formula  space group  method  energy of cohesion [eV atom⁻¹]
ZrTi₄Pd₂  R-3m  ML-r2SCAN meta-GGA  4.95
CaPb₃Se₄  Pna2₁  ML-r2SCAN+rVV10  3.80
FeAlGe2  P4/nmm  ML-r2SCAN meta-GGA  3.93
HfLuRhAl  F-43m  ML-r2SCAN meta-GGA  5.55
Mg₅Ga₄Bi  P4/mmm  ML-r2SCAN meta-GGA  2.30
La₂MgPoO₆  P2₁/c  ML-r2SCAN meta-GGA  5.70
ZnCdSeF  Pmma  ML-r2SCAN meta-GGA  2.66
WScIrO6  Pnc2  ML-r2SCAN+rVV10  6.51
Ce₃TaN  P-3m1  ML-r2SCAN meta-GGA  5.58
Ni₂PaTe₄  I-42m  ML-r2SCAN+rVV10  4.33
SrCo2Sn3  P6/mmm  ML-r2SCAN meta-GGA  3.62
YZnPd2  P4/mmm  ML-r2SCAN+rVV10  4.41
Sc₂SiTe  R-3m  ML-r2SCAN meta-GGA  4.81
LiWC  P3m1  ML-r2SCAN meta-GGA  5.82
Nb₂Ru  I4/mmm  ML-r2SCAN meta-GGA  6.68
FePdS  Pnma  ML-r2SCAN meta-GGA  4.18